Machine-learning estimates for known or invented materials

ML-r²SCAN+rVV10 run on 1L-ZrS3 supported on Cu(110) finished: unrelaxed work of separation = 2.0 J/m²
ML-r²SCAN+rVV10 run on 1L-HfSe2 supported on Zr(10-10) finished: unrelaxed work of separation = 2.2 J/m²
ML-r²SCAN+rVV10 run on 1L-SnSe2 supported on Sb(01-12) finished: unrelaxed work of separation = 0.4 J/m²
ML-r²SCAN+rVV10 run on 1L-InSe supported on TiTe2 finished: unrelaxed work of separation = 0.3 J/m²
ML-r²SCAN+rVV10 run on 1L-PbI2 supported on TaN(110) finished: unrelaxed work of separation = 2.4 J/m²
ML-r²SCAN+rVV10 run on monolayer MoSi2N4 on TaN(100) finished: unrelaxed work of separation = 0.9 J/m²
ML-r²SCAN+rVV10 run on 1L-ZrS3 supported on Rh(100) finished: unrelaxed work of separation = 3.6 J/m²
ML-r²SCAN+rVV10 run on 1L-ZrSe2 supported on NbS2 finished: unrelaxed work of separation = 0.3 J/m²
ML-r²SCAN+rVV10 run on 1L-SnS2 supported on Al(111) finished: unrelaxed work of separation = 6.7 J/m²
ML-r²SCAN+rVV10 run on 1L-GaTe supported on IrTe2 finished: unrelaxed work of separation = 0.3 J/m²
ML-r²SCAN+rVV10 run on 1L-BiOCl supported on TiSe2 finished: unrelaxed work of separation = 0.2 J/m²
ML-r²SCAN+rVV10 run on monolayer BiOBr on Hf(10-10) finished: unrelaxed work of separation = 1.1 J/m²
ML-r²SCAN+rVV10 run on 1L-MoS2 supported on W(110) finished: unrelaxed work of separation = 1.9 J/m²
ML-r²SCAN+rVV10 run on monolayer GeS on NiSi2(110) finished: unrelaxed work of separation = 0.6 J/m²
ML-r²SCAN+rVV10 run on 1L-SnO supported on Hf(0001) finished: unrelaxed work of separation = 1.6 J/m²
ML-r²SCAN+rVV10 run on 1L-GaTe supported on TiS2 finished: unrelaxed work of separation = 0.2 J/m²
ML-r²SCAN+rVV10 run on 1L-Bi2Te3 supported on Sn(100) finished: unrelaxed work of separation = 0.4 J/m²
ML-r²SCAN+rVV10 run on 1L-MoSi2N4 supported on TiC(100) finished: unrelaxed work of separation = 0.4 J/m²
ML-r²SCAN+rVV10 run on 1L-MoSSe (S side down) supported on Rh(111) finished: unrelaxed work of separation = 1.6 J/m²
ML-r²SCAN+rVV10 run on 1L-HfS2 supported on Pb(111) finished: unrelaxed work of separation = 0.5 J/m²
ML-r²SCAN+rVV10 run on monolayer phosphorene on PtTe2 finished: unrelaxed work of separation = 0.3 J/m²
ML-r²SCAN+rVV10 run on 1L-MoSSe (Se side down) supported on Cd(10-10) finished: unrelaxed work of separation = 0.4 J/m²
ML-r²SCAN+rVV10 run on monolayer HfSe2 on Mg(0001) finished: unrelaxed work of separation = 0.6 J/m²
ML-r²SCAN+rVV10 run on 1L-MoSSe (Se side down) supported on Ni(100) finished: unrelaxed work of separation = 1.5 J/m²
ML-r²SCAN+rVV10 run on 1L-Bi2Se3 supported on Ag(100) finished: unrelaxed work of separation = 0.8 J/m²
ML-r²SCAN+rVV10 run on monolayer MoSe2 on Rh(111) finished: unrelaxed work of separation = 1.4 J/m²
ML-r²SCAN+rVV10 run on 1L-GaTe supported on Ta2Se finished: unrelaxed work of separation = 0.3 J/m²
ML-r²SCAN+rVV10 run on 1L-arsenene supported on Co(10-10) finished: unrelaxed work of separation = 2.0 J/m²
ML-r²SCAN+rVV10 run on 1L-MoSSe (S side down) supported on NiTe2 finished: unrelaxed work of separation = 0.3 J/m²
ML-r²SCAN+rVV10 run on monolayer GaTe on TaN(100) finished: unrelaxed work of separation = 1.3 J/m²